# Approximate values from a learned model for materials that may not exist

At the ML-r²SCAN level, orthorhombic LiVO2(TeO3) (#19) (at 300 K) shows an isotopically pure lattice thermal conductivity of 1.51 W/m-K.

At the ML-r²SCAN level, orthorhombic BiGaO3(010) surface (#26) shows an IP of 5.61 eV.